We used a machine-learned model to estimate what the named method would give for every value below; these are not calculations or measurements. Some random noise has been added.

Using estimated r²SCAN, we find that the relaxed film-substrate work of separation for Ru (0001) deposited over S at a coverage of 0.22 ML on V-terminated VB2 (0001) (remark: not checked against measurements) is about 2.6 J/m^2.
System: the Cu (001)/MgF2 (110) stack with 0.38 ML of S between the layers (remark: not checked against measurements); functional: estimated r²SCAN; interfacial work of separation (both surfaces relaxed, impurity retained by the one that binds it more strongly): 0.08 J/m^2.
The interstitial trapping energy that estimated HSE06 assigns to interstitial N attached to a vacancy whose nearest neighbours include three C in diamond-cubic Ge (Fd-3m) (remark: all defects neutral) is 3.39 eV.
The estimated r²SCAN result for the relaxed work of adhesion of an overlayer of Zn (0001) on β-gallia-type Ga2O3 (100) with N at 12.3 atoms per nm² at the buried interface (remark: not checked against measurements) is about 0.08 J/m^2.
Q: What is the estimated r²SCAN+rVV10 relaxed separation work (lower of the values for leaving the impurity on the film or on the substrate) for the Pt (111)/Al2SiO5 (101) boundary decorated with 6.6e14 atoms/cm² of S (remark: this method failed a lab check: a work of adhesion's change between two substrates)? A: 0.3 J/m^2.
Estimated HSE06 E_bind (> 0 is attractive) for neutral pair from neutral constituents for a Fe–Se defect pair (Fe_{Ge}–Se_{Si}) in zinc-blende Si0.5Ge0.5 (chemically ordered alloy): 2.1 eV.
If estimated r²SCAN is used for In (101) deposited over a sheet density of 9.8e14 S atoms per cm² on α-cristobalite-type SiO2 (101) (remark: not checked against measurements), the resulting film-substrate work of separation (including relaxation, with the impurity remaining on the surface where it is more stable) is about 0.3 J/m^2.
In the case of the Pd interstitial at the buried interface of VRh3-covered Ge (001) (remark: an idealized interface), the dopant segregation energy from estimated r²SCAN is about -2.1 eV.
Question: For an interstitial Cl atom at the interface that Si (001) forms with Pt3Pb (remark: an idealized interface), what is the segregation energy (negative when the best interface site is more stable than a site inside the semiconductor) in estimated r²SCAN? Answer: -3.1 eV.
Note on platinum at an interstitial site adjacent to a substitutional bismuth impurity at the indium site in IGZO (No. 10, ordered alloy structure): binding energy (neutral pair from neutral constituents, positive = bound) with estimated HSE06 is 0.66 eV.
For the segregation energy (dopant energy at the best interface site minus that inside the semiconductor) for ZrNi2Ga on Ge (110) with B substituting for Ge at the interface (remark: an idealized interface), the estimated r²SCAN value is about -0.63 eV.
